Neural-network predictions:

* AlGaN (Al content 18.75%)/InGaN (In content 18.75%) grown on Al0.35Ga0.65N(10−10): ML-HSE06 + SOC (remark: this method failed a lab check) hole barrier from Al0.1875Ga0.8125N into In0.1875Ga0.8125N -0.40 eV
* Tl (0001) coating on LaInO3 (100): ML-r2SCAN+rVV10 (remark: this method failed a lab check) W_sep 0.72 J/m²
* amorphous Hf43B30Si27 oxynitride with 47% N: ML-r2SCAN+rVV10 (remark: a learned potential made the glass) formation energy -2.24 eV atom⁻¹
* (103)-oriented orthorhombic MnW3 surface (space group Immm): ML-r2SCAN electron work function 4.27 eV
* Cd0.75Mg0.25S0.4375Se0.5625/CdS grown on Zn0.375Cd0.625Se(001): ML-HSE06 + SOC (remark: this method failed a lab check) hole barrier from Cd0.75Mg0.25S0.4375Se0.5625 into CdS 0.16 eV
* trigonal C6H6OGe (space group P32): ML-r2SCAN+rVV10 hole mass 8.0 m_0
* a-Ge33Ta2.1O51.9N13: ML-r2SCAN with HSE06's shift (remark: a learned potential made the glass; this method failed a lab check) predicted optical band gap (Tauc) 3.85 eV
* OsO2 on ZnSe(001): ML-r2SCAN with HSE06 band edges (remark: this method failed a lab check) Φ_Bn 1.78 eV